{"compound": "orthorhombic Fr2CoO3", "space_group": "Cmce", "method": "ML-r²SCAN+U and HSE06", "maximum polar-mode LO frequency ωLO [cm⁻¹]": 745}
{"compound": "orthorhombic Gd3Si5ON9", "space_group": "Pbcm", "method": "ML-r2SCAN", "maximum polar-mode LO frequency ωLO [cm⁻¹]": 1140}
{"compound": "rhombohedral GeS2", "space_group": "R3m", "method": "ML-r²SCAN+rVV10 and r²SCAN", "maximum polar-mode LO frequency ωLO [cm⁻¹]": 402}
{"compound": "orthorhombic U(PO4)Br", "space_group": "Cmcm", "method": "ML-r²SCAN+U and HSE06", "maximum polar-mode LO frequency ωLO [cm⁻¹]": 1199}
{"compound": "trigonal CaY2P4S9", "space_group": "P-3m1", "method": "ML-r2SCAN", "maximum polar-mode LO frequency ωLO [cm⁻¹]": 588}
{"compound": "monoclinic CsKHf4P6O24", "space_group": "C2/c", "method": "ML-r2SCAN", "maximum polar-mode LO frequency ωLO [cm⁻¹]": 1262}
{"compound": "orthorhombic BaAlF5", "space_group": "P2_12_12_1", "method": "ML-r²SCAN+U and HSE06", "maximum polar-mode LO frequency ωLO [cm⁻¹]": 741}
{"compound": "tetragonal Al4SnSb2Se", "space_group": "I-42m", "method": "ML-r²SCAN and r²SCAN+rVV10", "maximum polar-mode LO frequency ωLO [cm⁻¹]": 358}
{"compound": "monoclinic C3H2F3N3S", "space_group": "P2_1/c", "method": "ML-r²SCAN+rVV10 and r²SCAN", "maximum polar-mode LO frequency ωLO [cm⁻¹]": 3351}
{"compound": "cubic CaIrF6", "space_group": "Fm-3m", "method": "ML-r²SCAN and HSE06", "maximum polar-mode LO frequency ωLO [cm⁻¹]": 659}
{"compound": "Sm12Mg4AlIn3Se21S7", "space_group": "P63", "method": "ML-r²SCAN and HSE06", "maximum polar-mode LO frequency ωLO [cm⁻¹]": 388}
{"compound": "tetragonal ordered AlSb0.5P0.5", "space_group": "P-4m2", "method": "ML-r²SCAN and r²SCAN+rVV10", "maximum polar-mode LO frequency ωLO [cm⁻¹]": 430}